ML-r2SCAN+rVV10 predicts that hexagonal GeS$_2$ (space group #180) has an isotopically pure average lattice thermal conductivity at 300 K (r2SCAN, BTE) of 3.08 W/(m·K). ML-r2SCAN+D4 predicts that monoclinic AgGaTeSe (space group #9) has a shear modulus of 17.1 GPa. ML-r2SCAN+rVV10 with HSE06 band edges gives the Fe (110)–KTaO$_3$ (110) interface a Schottky barrier to the conduction band of -0.33 eV. ML-r2SCAN+rVV10 with HSE06 band edges predicts that the Ta (110)–SrMoO$_4$ (001) interface has a Schottky barrier to the conduction band of 0.71 eV. ML-r2SCAN gives tetragonal Ca$_4$AsPO (space group #107) a static relative permittivity of 23.0. ML-r2SCAN predicts that YRh$_2$ on SiGe (001) has a γ$_{int}$ of -0.42 J/m². ML-r2SCAN with HSE06's shift gives amorphous Al$_{0.37}$Si$_{0.33}$La$_{0.23}$Ti$_{0.07}$O$_{1.7}$ (remark: a learned potential made the glass; this method failed a lab check) a predicted Tauc bandgap E$_g$ of 4.86 eV. ML-HSE06 gives orthorhombic Na$_2$ZnCl$_4$ (space group #62) a predicted electronic band gap of 6.10 eV.